# Predictions of a model fitted to DFT for real and hypothetical materials

With ML-r2SCAN, we obtain for B₆Mo₂Y (Immm, #71) an atomic volume of 10.1 Å3/atom. With ML-r2SCAN, we obtain for Al₃Mg₃Ni₁₂Pt₄Ti₂ (P2/m, #10) a worst-axis ρ0λ of 34 ×10⁻¹⁶ Ω m². With ML-r2SCAN+rVV10 shifted to the HSE06 gap, we obtain for BeP₂Rb₄ (R3̄m, #166) a lowest photon energy with direct absorption coefficient α_dir ≥ 1 μm⁻¹ of 2.5 eV. With ML-r2SCAN, we obtain for B₂Sr₂Zn (Cmmm, #65) an imaginary dielectric function ε2 (interband only) at 1 eV of 13. With ML-r2SCAN, we obtain for MnPd4Cu3 (R3m) a spontaneous magnetization of 0.28 T. Calculations on Ni₂P₄SiSn (I4̄, #82) (T/K = 300) with ML-r2SCAN yield a median phonon mean free path for heat conduction of 157 nm. With ML-r2SCAN, we obtain for Fe₄PdPt₃ (Pmmm, #47) a d ln M/d ln V of 0.4. Calculations on Al₂AuLaZn (I4̄m2, #119) with ML-r2SCAN yield an imaginary dielectric function ε2 (interband only) at 1 eV of 23.